1. hexagonal TaS2(0001)/orthorhombic CrSBr(001) interface: ML-r2SCAN+rVV10 (remark: this method failed a lab check) work of separation 0.23 J/m²
2. cubic LiCl(100)/orthorhombic Ag2BaSnS4(001) interface: ML-r2SCAN+rVV10 (remark: this method failed a lab check) work of separation 0.23 J/m²
3. rock-salt TbTe(100)/V2AlGe(10-10) [P6_3/mmc] interface: ML-r2SCAN+rVV10 (remark: this method failed a lab check) work of separation 1.33 J/m²
4. tetragonal CuInS2(101)/orthorhombic Mg2SiO4(010) interface: ML-r2SCAN+rVV10 (remark: this method failed a lab check) work of separation 1.00 J/m²
5. C15 ZrW2(111)/cubic Si(111) interface, coincidence cell 2: ML-r2SCAN+rVV10 (remark: this method failed a lab check) work of separation 4.69 J/m²
6. hexagonal TiB2(0001)/hexagonal CdS(10-10) interface, coincidence cell 2: ML-r2SCAN+rVV10 (remark: this method failed a lab check) work of separation 2.68 J/m²
7. tetragonal RbAgO(110)/MAX-phase Zr2InN(10-10) interface, coincidence cell 3: ML-r2SCAN+rVV10 (remark: this method failed a lab check) work of separation 1.06 J/m²
8. cubic Mo3Si(110)/cubic SiGe(110) interface: ML-r2SCAN+rVV10 (remark: this method failed a lab check) work of separation 4.17 J/m²
9. orthorhombic Mo2C(101)/tetragonal CrO2(110) interface: ML-r2SCAN+rVV10 (remark: this method failed a lab check) work of separation 3.84 J/m²
10. C15 YPt2(110)/tetragonal Cu2ZnGeS4(001) interface: ML-r2SCAN+rVV10 (remark: this method failed a lab check) work of separation 1.98 J/m²
11. orthorhombic Nb2B3(010)/tetragonal Ag2BaGeS4(100) interface: ML-r2SCAN+rVV10 (remark: this method failed a lab check) work of separation 2.31 J/m²
12. chalcopyrite CuAlTe2(001)/cubic Si(111) interface, coincidence cell 4: ML-r2SCAN+rVV10 (remark: this method failed a lab check) work of separation 1.70 J/m²